Estimates, from a fitted model

At 300 K, Bi6 O12 W1 has an ML-estimated highest zone-centre phonon frequency of 868 cm-1.
At 300 K, Ge0.95Si0.05 has an ML-estimated highest zone-centre phonon frequency of 436 cm-1.
At 300 K, Cl3 Eu2 Gd3 O5 has an ML-estimated highest zone-centre phonon frequency of 531 cm-1.
At 300 K, Sb0.9As0.1O2 has an ML-estimated highest zone-centre phonon frequency of 867 cm-1.